ML-r2SCAN meta-GGA predicts that the (010) face of Mg3MoN4 (space group Pmn21) has an ionization potential of 4.92 eV.
ML-r2SCAN meta-GGA gives the (010) face of TiZr7O16 (space group Immm) an ionization potential of 7.36 eV.
ML-r2SCAN meta-GGA predicts that the (110) face of NaSn2I3Cl2 (space group Cmcm) has an ionization potential of 6.09 eV.
ML-r2SCAN meta-GGA gives the (131) face of CsAg3Se2 (space group C2/m) an ionization potential of 4.39 eV.
ML-r2SCAN+rVV10 predicts that the (011) face of Ag3SnI5 (space group P212121) has an ionization potential of 5.95 eV.
ML-r2SCAN meta-GGA predicts that the (111) surface of CoGa2TiO6 (space group C2/c) has an ionization potential of 5.34 eV.
ML-r2SCAN+rVV10 gives the (001) face of Zn2HgMoN4 (space group I-42m) an ionization potential of 5.32 eV.
ML-r2SCAN meta-GGA predicts that the (010) face of LiSrMgAlS4 (space group Pc) has an ionization potential of 5.85 eV.
ML-r2SCAN+rVV10 predicts that the (22-3) face of AgAl5Te8 (space group C2) has an ionization potential of 5.45 eV.
ML-r2SCAN meta-GGA predicts that the (12-2) surface of Al2SnSe4 (space group P2/m) has an ionization potential of 5.53 eV.
ML-r2SCAN meta-GGA predicts that the (13-2) face of ZnIn2GeN4 (space group Pc) has an ionization potential of 5.27 eV.
ML-r2SCAN meta-GGA gives the (001) face of sinhalite (MgAlBO4) an ionization potential of 6.67 eV.